compound & symmetry & case & functional & remark & result \\
\hline
non-crystalline HfO$_{2}$–TiO$_{2}$–ZrO$_{2}$–Y$_{2}$O$_{3}$ (69.8 mol% HfO$_{2}$, 16.7 mol% TiO$_{2}$, 9.4 mol% ZrO$_{2}$, 4.2 mol% Y$_{2}$O$_{3}$) & - & - & ML-r2SCAN+rVV10 & a learned potential made the glass & ΔE$_{form}$ -3.69 eV atom⁻¹ \\
non-crystalline Zr$_{35}$Te$_{29}$Se$_{8}$S$_{28}$ (at.%) & - & - & ML-r2SCAN with HSE06's shift & a learned potential made the glass; this method failed a lab check & predicted Tauc gap 1.58 eV \\
Y2BeAl2O7 & P-421m & - & ML-r2SCAN & - & hole effective mass 4.8 m0 \\
Y$_{3}$N$_{2}$S & P6$_{3}$/mmc & (10-12)-oriented surface & ML-r2SCAN+rVV10 & - & vacuum work function 2.98 eV \\
TiAl (101) on a quartz-structured SiO$_{2}$ (0001) substrate & - & - & ML-r2SCAN+rVV10 with HSE06 band edges & - & barrier height Φ$_{Bn}$ 2.26 eV \\
P-3m1 La2O3(0001) on P21/m V2O5(001) & - & - & ML-r2SCAN+rVV10 with HSE06 band edges & - & valence band discontinuity ΔE$_{v}$ (positive if higher in La$_{2}$O$_{3}$) 2.02 eV \\
HfCaGeO$_{5}$ & C2/c & - & ML-r2SCAN & - & B$_{0}$ 112 GPa \\
TlBeCl3 & C2/m & - & ML-r2SCAN+rVV10 & - & electron effective mass 0.70 m0 \\
orthorhombic ScAlO$_{3}$ (100) with an orthorhombic BaCu$_{2}$Se$_{2}$ (001) overlayer & - & - & ML-r2SCAN+rVV10 & this method failed a lab check & W$_{sep}$ 1.03 J/m^2 \\
bilayer V$_{2}$Pd$_{3}$Te$_{5}$ & - & - & ML-r2SCAN+rVV10 & this method failed a lab check & work of separation W$_{sep}$ 0.414 J/m^2 \\
LaY2AlSn & P4/nmm & - & ML-r2SCAN & - & Drude plasma frequency 1.95 eV \\
intermetallic Pd$_{5}$AgAu$_{3}$In & P4/nmm & - & ML-r2SCAN & - & B$_{0}$ 157 GPa \\